Estimated by a model fitted to DFT

[ML-predicted HSE06] 4H-SiC (P63mc), P on Si's site next to a vacancy of C: association energy for n-type limit, EF = Ec (positive = bound) = 2.44 eV
[ML-HSE06] cubic boron arsenide, Mg replacing B next to an As vacancy: association energy for Mg_B′ + V_As• ⇌ (Mg_B-V_As)× (positive = bound) = 2.26 eV
[estimated HSE06] alpha-quartz SiO2 (P3221), Ca on Si's site next to Re on Si's site (remark: shallow levels aren't counted): (+/0) defect level above the top of the valence band = 2.16 eV
[ML-HSE06] silicon-I, As at a substitutional site next to interstitial Co: association energy for As_Si• + Co_i× + e⁻ ⇌ (As_Si-Co_i)× (positive = bound) = 0.22 eV
[ML-HSE06] alpha-Al2O3 (R-3c), Ga on Al's site next to interstitial Cr: association energy for p-type limit, EF = Ev (positive = bound) = -0.06 eV
[ML-predicted HSE06] monoclinic zirconium oxide, Mo replacing Zr next to Ta replacing Zr: association energy for EF = Ev + Eg/2 (positive = bound) = -0.21 eV
[ML-estimated HSE06] bixbyite yttrium(III) oxide, Si replacing Y next to W replacing Y: association energy for Si_Y• + W_Y•• ⇌ (Si_Y-W_Y)••• (positive = bound) = 0.53 eV
[ML-r²SCAN] zincblende gallium(III) arsenide, interstitial Fe diffusion, q=0: migration barrier = 0.56 eV